At the ML-r²SCAN level, YLaAgAu (F-43m) shows a −ε1/ε2 at 633 nm of 0.3.
According to ML-r²SCAN, Mg3Sc4Ni8Rh (Pnma) has a −ε1/ε2 at 633 nm of 0.4.
According to ML-r²SCAN, La2Ni4PtGe3 (P-4m2) has a −ε1/ε2 at 633 nm of 0.2.
At the ML-r²SCAN level, Tc3ZnGa3 (P63/m) shows a −ε1/ε2 at 633 nm of 0.0.
At the ML-r²SCAN level, Sr2AgZn3 (Cm) shows a −ε1/ε2 at 633 nm of 0.5.
At the ML-r²SCAN level, La2Pd3YPb4 (P-4m2) shows a −ε1/ε2 at 633 nm of 0.1.
According to ML-r²SCAN, Y4Cu9Ag9As6 (P-42m) has a −ε1/ε2 at 633 nm of 0.0.
At the ML-r²SCAN level, Ta6Zr (R-3) shows a −ε1/ε2 at 633 nm of 0.5.
According to ML-r²SCAN, La4CrGe (P4/mcc) has a −ε1/ε2 at 633 nm of 0.2.
According to ML-r²SCAN, Ag14InGa (P4/mmm) has a −ε1/ε2 at 633 nm of 3.5.
According to ML-r²SCAN, Hf3IrC4 (R-3m) has a −ε1/ε2 at 633 nm of 0.0.
At the ML-r²SCAN level, Mg2ZnGa9 (P4/mmm) shows a −ε1/ε2 at 633 nm of 2.6.